La$_2$AgAs$_3$PtO$_{13}$ in #147 by ML-r²SCAN shifted to the HSE06 gap => 589 nm refractive index 1.97
Sr$_4$(InO$_3$)$_2$(O$_2$) in #2 by ML-r²SCAN shifted to the HSE06 gap => 589 nm refractive index 1.88
Cr$_3$O$_4$F$_2$ in #4 by ML-r²SCAN+U shifted to the HSE06 gap => 589 nm refractive index 2.58
YNa(SeO$_4$)$_2$ in #148 by ML-r²SCAN shifted to the HSE06 gap => 589 nm refractive index 1.71
Cd$_2$Ga$_2$S$_5$ in #5 by ML-r²SCAN shifted to the HSE06 gap => 589 nm refractive index 2.40
C13H9P2Au3ReS in No. 2 by ML-r²SCAN+rVV10 shifted to the HSE06 gap => 589 nm refractive index 2.48
La$_5$Al$_4$C$_2$N$_7$ in #59 by ML-r²SCAN shifted to the HSE06 gap => 589 nm refractive index 3.14
Cs2TlAsCl6 in P-1 by ML-r²SCAN+rVV10 shifted to the HSE06 gap => 589 nm refractive index 2.26
IrTi$_3$O$_8$ in #71 by ML-r²SCAN shifted to the HSE06 gap => 589 nm refractive index 2.76
K$_{12}$Rb$_6$Sc$_4$Ti$_2$Zn$_6$O$_{25}$ in #12 by ML-r²SCAN shifted to the HSE06 gap => 589 nm refractive index 1.80
TiMn$_2$Al$_3$Ga$_6$Se$_{12}$ in #1 by ML-r²SCAN+rVV10 shifted to the HSE06 gap => 589 nm refractive index 2.91
NaRbMnSe2 in I-4m2 by ML-r²SCAN shifted to the HSE06 gap => 589 nm refractive index 2.20
RaHfN$_2$ in #1 by ML-r²SCAN shifted to the HSE06 gap => 589 nm refractive index 2.59
GaPbPO$_6$ in #102 by ML-r²SCAN+U shifted to the HSE06 gap => 589 nm refractive index 2.21
Ba$_4$N$_2$BrCl in #166 by ML-r²SCAN+rVV10 shifted to the HSE06 gap => 589 nm refractive index 2.36
LiAu4Ru2H13 in P63/mmc by ML-r²SCAN shifted to the HSE06 gap => 589 nm refractive index 3.17
KTl$_2$SbCl$_6$ in #146 by ML-r²SCAN+rVV10 shifted to the HSE06 gap => 589 nm refractive index 2.02
C$_{34}$H$_{31}$NO$_2$ in #1 by ML-r²SCAN+rVV10 shifted to the HSE06 gap => 589 nm refractive index 1.83
AgHgVO$_4$ in #43 by ML-r²SCAN shifted to the HSE06 gap => 589 nm refractive index 2.31
Cs$_5$Rb$_3$Mn$_2$Br$_{13}$ in #43 by ML-r²SCAN+U+rVV10 shifted to the HSE06 gap => 589 nm refractive index 1.61
yttrium gallium garnet in #230 by ML-r²SCAN shifted to the HSE06 gap => 589 nm refractive index 1.91
Os$_3$BrH$_7$ in #156 by ML-r²SCAN+rVV10 shifted to the HSE06 gap => 589 nm refractive index 2.89
Ca$_3$Zn$_2$Te$_5$ in #13 by an ML model of an independent-particle absorption spectrum (r²SCAN, shifted to HSE06's gap) => 589 nm refractive index 2.89
Li$_3$Zn$_4$AsS$_8$ in #81 by ML-r²SCAN shifted to the HSE06 gap => 589 nm refractive index 2.47